# Output of a DFT surrogate for real and hypothetical materials (not simulated directly)

## Sr2Ag2Sn21Bi11 in P21/m
ML-r²SCAN+rVV10 results
Poisson's coefficient ν: 0.325

## Mn2GeF8 in C2/m, #12
ML-r²SCAN+U results
Poisson's coefficient ν: 0.348

## C16H12CuN2O4 in P-1
ML-r²SCAN+rVV10 results
Poisson's coefficient ν: 0.322

## Hf6MgIn2 in P-62m, #189
ML-DFT-r2SCAN results
Poisson's coefficient ν: 0.281